Output of a DFT surrogate for known or invented materials.

amorphous indium magnesium oxynitride (Mg/(In+Mg) = 0.28, N/(N+O) = 0.06)
functional: ML-r2SCAN+rVV10
remark: a learned potential made the glass
average number of nearest neighbors per cation: 5.3

a-Nb0.56P0.44O2.5
functional: ML-r2SCAN+rVV10
remark: a learned potential made the glass
average number of nearest neighbors per cation: 4.9

amorphous tellurium silicon oxynitride (Si/(Te+Si) = 0.26, N/(N+O) = 0.16)
functional: ML-r2SCAN+rVV10
remark: a learned potential made the glass
average number of nearest neighbors per cation: 4.2

a-Al0.55Si0.41B0.04O1.705
functional: ML-r2SCAN+rVV10
remark: a learned potential made the glass
average number of nearest neighbors per cation: 4.2

amorphous Al46Mg35Ge11Si8 oxide
functional: ML-r2SCAN+rVV10
remark: a learned potential made the glass
average number of nearest neighbors per cation: 4.6

amorphous Si56Co16P15Ca13 oxynitride with 18% N
functional: ML-r2SCAN+rVV10
remark: a learned potential made the glass
average number of nearest neighbors per cation: 4.4

amorphous B55As45 oxynitride with 25% N
functional: ML-r2SCAN+rVV10
remark: a learned potential made the glass
average number of nearest neighbors per cation: 3.7

amorphous Bi66W25Ti9 oxide
functional: ML-r2SCAN+rVV10
remark: a learned potential made the glass
average number of nearest neighbors per cation: 5.5

a-Pb0.48Bi0.36W0.16O1.5
functional: ML-r2SCAN+rVV10
remark: a learned potential made the glass
average number of nearest neighbors per cation: 4.8

amorphous silicon calcium oxynitride (Ca/(Si+Ca) = 0.38, N/(N+O) = 0.17)
functional: ML-r2SCAN+rVV10
remark: a learned potential made the glass
average number of nearest neighbors per cation: 4.8

a-Ta0.54P0.46O2.5
functional: ML-r2SCAN+rVV10
remark: a learned potential made the glass
average number of nearest neighbors per cation: 4.9

a-Zr0.66La0.34O1.83
functional: ML-r2SCAN+rVV10
remark: a learned potential made the glass
average number of nearest neighbors per cation: 6.6